Estimates for ideal, clean interfaces

P-6m2 InSe (0001) grown on I4_1/amd ScVO4 (100) by estimated r2SCAN+rVV10 => work of separation 0.28 J/m²
I4/m Ta4N5(001) on F-43m LiZnN(100) by estimated r2SCAN+rVV10 (remark: this method failed a lab check: work of separation) => work of separation 2.45 J/m²
Fm-3m Co2FeAl(100) on Pnma SrHfO3(010) by estimated r2SCAN+rVV10 (remark: this method failed a lab check: work of separation) => work of separation 2.77 J/m²
Fm-3m TaN (100) grown on I4/mcm Ba3TiS5 (001) by estimated r2SCAN+rVV10 (remark: this method failed a lab check: work of separation) => work of separation 0.93 J/m²
F-43m GaSb (100) grown on I-42d CuAlTe2 (001) by estimated r2SCAN+rVV10 => work of separation 1.59 J/m²
P4_12_12 SiO2 (001) grown on I4/mmm Ba2PbO4 (001) by estimated r2SCAN+rVV10 => work of separation 1.78 J/m²
P63/m Nb3S4(10-10) on P4/mbm V3B2(201) by estimated r2SCAN+rVV10 => work of separation 2.45 J/m²
Au(001) on KBr(001) (rock salt structure) by estimated r2SCAN+rVV10 (remark: this method failed a lab check: a work of adhesion's change between two substrates) => work of separation 0.48 J/m²
Sc(0001) on PtCoO2(01−12) (delafossite structure) by estimated r2SCAN+rVV10 (remark: this method has passed no lab check, and failed one on pairs that react) => work of separation 4.34 J/m²
interface between CuAu (101) and LiTaO3 (10−10) by estimated r2SCAN+rVV10 (remark: this method failed a lab check: a work of adhesion's change between two substrates) => work of separation 0.79 J/m²
Pnma IrGe (101) grown on P6_3/mmc AuSn (10-10) by estimated r2SCAN+rVV10 => work of separation 1.99 J/m²
P6_3/mmc Zr (0001) grown on P3_221 SiO2 (10-11) by estimated r2SCAN+rVV10 (remark: this method failed a lab check: work of separation) => work of separation 3.05 J/m²
interface between Ni (111) and B-terminated MgB2 (0001) by estimated r2SCAN+rVV10 (remark: this method has passed no lab check, and failed one on pairs that react) => work of separation 5.08 J/m²
Pm-3m ScPt (110) grown on P-3m1 TiTe2 (0001) by estimated r2SCAN+rVV10 => work of separation 1.41 J/m²
I41md NbAs(001) on P6/mmm YB2(10-11) by estimated r2SCAN+rVV10 => work of separation 3.27 J/m²
R32 Ni3S2(21-31) on P4/mmm FePt(101) by estimated r2SCAN+rVV10 => work of separation 2.05 J/m²